Estimates, from a fitted model

For each compound: ML-estimated Debye temperature Θ_D [K]; ML-estimated volume per atom [Å³]; ML-estimated elastic modulus E [GPa]; ML-estimated formation enthalpy [eV/atom]; ML-estimated thermal conductivity κ [W/(m K)]
cubic La1 P12 Rh4 (Im-3) = 510 15.72 234 -0.73 7.9
NaAl0.97In0.03Si = 370 21.5 54 -0.19 3.77
YbNi0.544In0.136Si3.13 = 410 16.81 153 -0.52 13.3
Bi1 O1 S1 Se1 Sm1 = 220 22.4 81 -1.81 1.23
Y0.04La2.96Ni2B2N2.9 = 330 14.31 165 -1.14 14.7
PH14C5Mn2N2O7 = 360 9.43 32.6 -0.85 1.42
As1 Ni1 S3 = 250 18.82 64 -0.33 3.60
Li3 O6 Ta1 Zn2 = 470 9.83 154 -2.41 1.90